Machine-learning estimates for known or invented materials (not simulated directly):

We ran ML-r²SCAN on CuSm2Ge2O8 in Cm and found that its average electron effective mass is 15.5 m_0.

We ran ML-r²SCAN on SnPb2Na2Se6 in C2/m and found that its average electron effective mass is 0.54 m_0.

We ran ML-r²SCAN on Mg19SiN10S2 in P6_3/mmc and found that its average electron effective mass is 0.265 m_0.

We ran ML-r2SCAN+rVV10 on BiK2RbSe3 in P2_13 and found that its average electron effective mass is 2.9 m_0.